Estimates, from a fitted model

For each compound: ML-estimated formation enthalpy [eV per atom]; ML-estimated melting point [K]; ML-estimated thermal conductivity [W/m·K]; ML-estimated isotropic shear modulus [gigapascals]; ML-estimated polycrystalline bulk modulus [GPa]
rubidium cadmium iodide Rb4CdI6 is -1.5 756 0.435 5.5 10.9
intermetallic Sc0.9Lu0.1Ir is -1.0 2279 67 72 181
intermetallic Mn4Sn is -0.05 1295 4.65 47 77
SrSb2 is -0.70 1223 1.25 20 32.9
bismuth nitride BiN6 is 0.74 524 2.38 15 23.1
Al3FeO6 is -3.0 1934 9.5 120 217
intermetallic TbFePt5 is -0.62 1921 18.3 80 207
titanium nickel oxide Ti2NiO5 is -2.8 1894 3.89 79 179
intermetallic Li2Al is -0.13 808 38.5 21 31.6
PtSr is -0.76 1750 38.4 26 65
Sb0.49Bi0.51 (R-3m) is -0.03 688 9.9 17 36.8
PrHO2 is -2.8 1477 2.89 39 91
MoC12 is 0.10 2161 79 180 230
rubidium calcium bromide is -2.3 970 0.85 9 17.7
aluminum monoxide is -2.8 1923 22.5 66 127
intermetallic Co3Pb is 0.16 1230 16.8 43 136
magnesium gallium bismuth oxide Mg1.0058Ga1.94Bi0.0642O4 is -2.5 1990 8.8 80 178
Ca3AlS4Cl is -2.2 1597 1.67 27 47.3
holmium bismuth oxide Ho3BiO6 is -3.2 2035 1.68 58 124
WNbK4NO6 is -2.2 1206 1.14 22 40.9
indium tin oxide In1.96Sn0.04O3.026 is -1.9 2044 9.0 64 178
SrH2O2 (P-3m1) is -2.0 1007 8.5 19 31.4
EuBr2 is -2.4 1044 1.02 12 28.8
TbSe2 is -1.8 1817 9.8 39 80
Fe(SbSe2)2 is -0.30 876 1.29 14 32.1
intermetallic YbPt5 (F-43m) is -0.53 2175 26.1 80 201
strontium tantalum nitride SrTaN2 is -1.5 2506 13.2 130 188
intermetallic Mg3Fe is 0.07 1003 15.6 31 55
BiS0.94Te0.06F is -1.3 928 0.97 20 43.0
rubidium terbium fluoride RbTbF4 is -4.0 1310 2.30 25 55
dibromine pentoxide is 0.03 378 2.19 11 17.1
PbCu6Sr2Ba2O12 is -1.6 1533 1.60 43 94